In place of calculations or measurements, all entries below give a machine-learned model's estimate of what the named method would yield. Some random noise has been added.

For the sodium–platinum complex (Na$_{Mg}$–Pt$_{Mg}$) in magnesium oxide (MgO), the pair binding energy for neutral defects (> 0 is attractive) at the ML-HSE06 level of theory is about 5.0 eV.
For a single Nb atom replacing Te next to one In atom in place of a host Te atom in 1L MoTe2, the neutral-state binding energy at the ML-HSE06 level of theory is 0.92 eV.
The pairing energy for neutral pair from neutral constituents (energy released on pairing) that ML-HSE06 assigns to a defect pair of a silicon-for-tellurium substitution and a nitrogen-for-tellurium substitution in cubic CdTe is -0.1 eV.
If ML-HSE06 is used for the Ta(i)–C(i) center in anatase TiO2, the resulting association energy for neutral pair from neutral constituents (positive if bound) is about 2.25 eV.
For Cᵢ–Crᵢ in CuAu-type In₀.₅Ga₀.₅As (ordered alloy), the binding energy (positive if they attract) (between neutral defects) at the ML-HSE06 level of theory is 2.5 eV.
According to ML-HSE06, the pair binding energy (positive if bound) for neutral defects for a S-site vacancy next to a substitutional Pt impurity at the Zn site in cubic ZnS equals 2.3 eV.
ML-HSE06 | a defect pair of O-site Br and O-site Bi in A-La₂O₃ | association energy for neutral pair from neutral constituents (> 0 is attractive) | 1.9 eV
Q: What is the ML-HSE06 binding energy E$_{b}$ for neutral pair from neutral constituents (positive means attraction) for Pt on Ge's site next to interstitial H in rutile GeO2 (P42/mnm)? A: about 3.1 eV.
Within ML-HSE06, the binding energy (positive if they attract) (between neutral defects) for F on N's site next to interstitial Pd in BN (F-43m) comes to about 4.00 eV.
Q: What is the ML-HSE06 binding energy (positive if they attract) (between neutral defects) for a Sc–Cu defect pair (Sc_Be–Cuᵢ) in wurtzite BeO (P6₃mc)? A: about 0.22 eV.
We consider P on O's site next to interstitial Ta in rutile GeO2 (P42/mnm), for which the ML-HSE06 complex binding energy (positive means attraction) for neutral pair from neutral constituents is 2.77 eV.
Density functional theory with ML-HSE06 puts the complex binding energy (neutral defects, positive if bound) for the Cd$_\text{Ga}$–Te$_\text{O}$ complex in InGaZnO$_4$ (P2/m, an ordered alloy) at about 0.9 eV.
Modelling the Co–Si complex (Coᵢ–Si(W)) in 2H-WSe₂ with ML-HSE06, one finds that the pairing energy (neutral defects, > 0 is attractive) is 2.81 eV.
